According to ML-r2SCAN, quasi-harmonic to first order, Hf2Zr15TaInO38 (space group No. 2) has a mean linear thermal expansion coefficient at 300 K from r2SCAN of 7 10⁻⁶/K. At the ML-RPBE level, the (331) surface of MgPt2Sc (space group Fd-3m) shows a hydrogen adsorption energy calculated with the RPBE functional of -0.3 eV. According to ML-r2SCAN with HSE06 band edges, a RuB2/GaN (000-1) Schottky contact (remark: this method failed a lab check) has an electron injection barrier of 0.3 eV. At the ML-r2SCAN+rVV10 level, MgB2Te4 (space group No. 38) (temperature: 300) shows an average lattice thermal conductivity κL at 300 K without isotope scattering (Boltzmann transport equation, r2SCAN) of 6 W/mK.